ML estimates (not first-principles results):

Crystal	Theory	Remark	Result
NiSi2 (110)/LaGa2 (10-11) stack, lattice match 4	ML-r2SCAN+rVV10	this method failed a lab check	interfacial work of separation 2.05 J/m2
melt-quenched amorphous Ga–Ge–Te–Se (6 at.% Ga, 33 at.% Ge, 22 at.% Te and 39 at.% Se)	an ML model of a learned potential	-	ρ_mass 4.76 g/cc